Properties predicted by machine learning (not calculations):

compound  functional  remark  result
Al0.25Ga0.75As/In0.375Ga0.625P on InP(001)  ML-HSE06 + spin-orbit coupling  this method failed a lab check  valence band offset ΔE_v (positive if lower in In0.375Ga0.625P) 0.2 eV
Al0.3125Ga0.6875As0.75P0.25/GaAs heterojunction, pseudomorphic on In0.25Al0.75P(110)  ML-HSE06 + spin-orbit coupling  this method failed a lab check  valence band offset ΔE_v (positive if lower in GaAs) -0.4 eV
GaAs0.75P0.25/Si0.09375Ge0.90625 heterojunction, pseudomorphic on Al0.375Ga0.625As0.75P0.25(110)  ML-HSE06 + spin-orbit coupling  this method failed a lab check  valence band offset ΔE_v (positive if lower in Si0.09375Ge0.90625) -0.7 eV
AlN/In0.1875Al0.25Ga0.5625N heterojunction, pseudomorphic on GaN(0001)  ML-HSE06 + spin-orbit coupling  this method failed a lab check  valence band offset ΔE_v (positive if lower in In0.1875Al0.25Ga0.5625N) -0.6 eV
In0.25Ga0.75As0.6875Sb0.3125/Si heterojunction, pseudomorphic on In0.25Al0.75As(001)  ML-HSE06 + spin-orbit coupling  this method failed a lab check  valence band offset ΔE_v (positive if lower in Si) 0.5 eV
Al0.0625Ga0.9375As0.9375Sb0.0625/Al0.5625Ga0.4375As heterojunction, pseudomorphic on GaAs(001)  ML-HSE06 + spin-orbit coupling  this method failed a lab check  valence band offset ΔE_v (positive if lower in Al0.5625Ga0.4375As) 0.4 eV
GaAs/Al0.8125Ga0.1875As0.9375P0.0625 on GaAs(110)  ML-HSE06 + spin-orbit coupling  this method failed a lab check  valence band offset ΔE_v (positive if lower in Al0.8125Ga0.1875As0.9375P0.0625) 0.5 eV
Zn0.1875Cd0.8125Se/In0.4375Ga0.5625Sb heterojunction, pseudomorphic on InAs(001)  ML-HSE06 + spin-orbit coupling  this method failed a lab check  valence band offset ΔE_v (positive if lower in In0.4375Ga0.5625Sb) -1.6 eV
AlAs0.8125Sb0.1875/In0.3125Ga0.6875As heterojunction, pseudomorphic on MgS0.1875Se0.8125(001)  ML-HSE06 + spin-orbit coupling  this method failed a lab check  valence band offset ΔE_v (positive if lower in In0.3125Ga0.6875As) -0.3 eV
Si0.6875Ge0.3125/Ge0.96875Sn0.03125 on Sn(001)  ML-HSE06 + spin-orbit coupling  this method failed a lab check  valence band offset ΔE_v (positive if lower in Ge0.96875Sn0.03125) -0.3 eV
MgSe/Al0.625Ga0.375As0.4375Sb0.5625 heterojunction, pseudomorphic on In0.125Al0.875Sb(001)  ML-HSE06 + spin-orbit coupling  this method failed a lab check  valence band offset ΔE_v (positive if lower in Al0.625Ga0.375As0.4375Sb0.5625) -1.9 eV
GaSb/In0.125Al0.875As0.375Sb0.625 heterojunction, pseudomorphic on Zn0.75Cd0.25Se(001)  ML-HSE06 + spin-orbit coupling  this method failed a lab check  valence band offset ΔE_v (positive if lower in In0.125Al0.875As0.375Sb0.625) 0.7 eV
In0.25Al0.375Ga0.375As/MgS0.8125Se0.125Te0.0625 heterojunction, pseudomorphic on In0.75Al0.25As(001)  ML-HSE06 + spin-orbit coupling  this method failed a lab check  valence band offset ΔE_v (positive if lower in MgS0.8125Se0.125Te0.0625) 1.5 eV
In0.625Al0.375As/Zn0.375Cd0.1875Mg0.4375S0.6875Se0.3125 heterojunction, pseudomorphic on InAs0.125P0.875(001)  ML-HSE06 + spin-orbit coupling  this method failed a lab check  valence band offset ΔE_v (positive if lower in Zn0.375Cd0.1875Mg0.4375S0.6875Se0.3125) 1.3 eV
In0.0625Al0.9375As0.25Sb0.75/In0.8125Ga0.1875As0.1875P0.8125 heterojunction, pseudomorphic on InP(001)  ML-HSE06 + spin-orbit coupling  this method failed a lab check  valence band offset ΔE_v (positive if lower in In0.8125Ga0.1875As0.1875P0.8125) 0.6 eV
In0.25Ga0.75As/GaP on GaAs(001)  ML-HSE06 + spin-orbit coupling  this method failed a lab check  valence band offset ΔE_v (positive if lower in GaP) 0.4 eV
MgS/GaAs0.6875P0.3125 on GaAs(001)  ML-HSE06 + spin-orbit coupling  this method failed a lab check  valence band offset ΔE_v (positive if lower in GaAs0.6875P0.3125) -2.3 eV
In0.25Al0.4375Ga0.3125N/Al0.5Ga0.5N on GaN(0001)  ML-HSE06 + spin-orbit coupling  this method failed a lab check  valence band offset ΔE_v (positive if lower in Al0.5Ga0.5N) 0.3 eV
AlSb/AlP heterojunction, pseudomorphic on GaAs(001)  ML-HSE06 + spin-orbit coupling  this method failed a lab check  valence band offset ΔE_v (positive if lower in AlP) 1.6 eV
In0.75Ga0.25As0.8125Sb0.1875/AlAs0.4375Sb0.5625 heterojunction, pseudomorphic on GaAs(001)  ML-HSE06 + spin-orbit coupling  this method failed a lab check  valence band offset ΔE_v (positive if lower in AlAs0.4375Sb0.5625) 0.3 eV
Si0.59375Ge0.40625/Ge0.96875Sn0.03125 heterojunction, pseudomorphic on GaAs(001)  ML-HSE06 + spin-orbit coupling  this method failed a lab check  valence band offset ΔE_v (positive if lower in Ge0.96875Sn0.03125) -0.5 eV
Hg0.4375Cd0.5625Se/MgS0.1875Se0.8125 heterojunction, pseudomorphic on AlAs0.1875Sb0.8125(001)  ML-HSE06 + spin-orbit coupling  this method failed a lab check  valence band offset ΔE_v (positive if lower in MgS0.1875Se0.8125) 1.0 eV
InP0.0625Sb0.9375/Cd0.6875Mg0.3125Se0.1875Te0.8125 heterojunction, pseudomorphic on CdTe(001)  ML-HSE06 + spin-orbit coupling  this method failed a lab check  valence band offset ΔE_v (positive if lower in Cd0.6875Mg0.3125Se0.1875Te0.8125) 0.9 eV
GaAs0.375P0.625/InP on GaAs(001)  ML-HSE06 + spin-orbit coupling  this method failed a lab check  valence band offset ΔE_v (positive if lower in InP) 0.1 eV
Zn0.625Mg0.375Se0.6875Te0.3125/InAs0.3125P0.6875 on GaAs(001)  ML-HSE06 + spin-orbit coupling  this method failed a lab check  valence band offset ΔE_v (positive if lower in InAs0.3125P0.6875) -0.4 eV
In0.25Al0.1875Ga0.5625As/Ge heterojunction, pseudomorphic on GaAs(001)  ML-HSE06 + spin-orbit coupling  this method failed a lab check  valence band offset ΔE_v (positive if lower in Ge) -0.6 eV
GaAs0.125P0.5625Sb0.3125/AlP on AlP(001)  ML-HSE06 + spin-orbit coupling  this method failed a lab check  valence band offset ΔE_v (positive if lower in AlP) 1.6 eV
In0.125Ga0.875As0.1875Sb0.8125/MgS0.0625Se0.5625Te0.375 heterojunction, pseudomorphic on GaSb(001)  ML-HSE06 + spin-orbit coupling  this method failed a lab check  valence band offset ΔE_v (positive if lower in MgS0.0625Se0.5625Te0.375) 1.7 eV
GaAs0.375Sb0.625/In0.4375Al0.5625As on GaSb(001)  ML-HSE06 + spin-orbit coupling  this method failed a lab check  valence band offset ΔE_v (positive if lower in In0.4375Al0.5625As) 0.6 eV
InAs/Al0.625Ga0.375As0.4375Sb0.5625 heterojunction, pseudomorphic on GaSb(110)  ML-HSE06 + spin-orbit coupling  this method failed a lab check  valence band offset ΔE_v (positive if lower in Al0.625Ga0.375As0.4375Sb0.5625) -0.2 eV
Cd0.125Mg0.875S/Al0.0625Ga0.9375As on AlAs(001)  ML-HSE06 + spin-orbit coupling  this method failed a lab check  valence band offset ΔE_v (positive if lower in Al0.0625Ga0.9375As) -2.3 eV
In0.25Al0.125Ga0.625As/In0.6875Ga0.3125As0.3125P0.6875 heterojunction, pseudomorphic on InP(001)  ML-HSE06 + spin-orbit coupling  this method failed a lab check  valence band offset ΔE_v (positive if lower in In0.6875Ga0.3125As0.3125P0.6875) 0.2 eV